ML estimates.

Mo on amorphous ZrO2 with 4.5 O/nm² between them / ML-r2SCAN meta-GGA (remark: a learned potential made the glass; this method failed a lab check) / effective work function: 4.23 eV
LaZn on amorphous HfSiO4 with 7 O/nm² between them / ML-r2SCAN meta-GGA (remark: a learned potential made the glass; this method failed a lab check) / effective work function: 3.79 eV
film of crystalline Nb3Ag on amorphous HfO2 / ML-r2SCAN meta-GGA (remark: a learned potential made the glass; this method failed a lab check) / effective work function: 3.79 eV
largely disordered LaGa on amorphous HfO2 / ML-r2SCAN meta-GGA (remark: a learned potential made the glass; this method failed a lab check) / effective work function: 3.32 eV
film of Pd3In on amorphous Al2O3 / ML-r2SCAN meta-GGA (remark: a learned potential made the glass; this method failed a lab check) / effective work function: 4.70 eV
film of PbSn on amorphous HfO2, with 7 interfacial O atoms per nm² / ML-r2SCAN meta-GGA (remark: a learned potential made the glass; this method failed a lab check) / effective work function: 4.82 eV
film of PbFe on amorphous HfO2 / ML-r2SCAN meta-GGA (remark: a learned potential made the glass; this method failed a lab check) / effective work function: 4.27 eV
crystalline CrC on amorphous ZrO2 / ML-r2SCAN meta-GGA (remark: a learned potential made the glass; this method failed a lab check) / effective work function: 4.11 eV